Estimates, from a fitted model

For each compound: ML-estimated fundamental gap [eV]; ML-estimated linear thermal expansion coefficient [10⁻⁶/K]; ML-estimated Debye temperature [K]
BaAg2GeS3.52O0.48 is 2.19, 13.5, 212
KCo2Cl2.11Br2.89 is 3.14, 26.2, 148
Ge0.1Te0.2Pb0.9Se0.8 is 0.25, 19.6, 174
scandium rubidium telluride (ScRbTe2) (R-3m) is 1.71, 19.1, 196
NiS0.25Se0.75 is 0.06, 15.2, 300
Cs4SrSn2.76Ge0.24Se9 is 2.02, 23.9, 136
CaFBiS2 is 1.08, 17.5, 244
lithium zirconium gallium nitride (Li5Zr4GaN8) is 2.49, 11.3, 608
bismuth indium telluride (Bi1.88In0.12Te3) is 0.24, 15.7, 156
Si0.4Sn0.6Se2 (P-3m1) is 1.57, 11.7, 178
Mg2BrN is 3.70, 15.3, 454
Cu2.94Ag0.06AsS4 is 1.33, 10.4, 324
Y4BeAlSbS10 is 2.26, 11.5, 319
CuGaS1.02C0.98 is 1.94, 9.0, 338
K2Fe0.9Ru0.1Ge3Se8 is 1.75, 17.6, 176
SmCl0.25I0.75O is 4.46, 18.2, 214